Properties predicted by machine learning for possibly hypothetical materials

ML-HSE run on triclinic Na2KCeCl8 (P-1, no. 2) finished: estimated band gap = 1.58 eV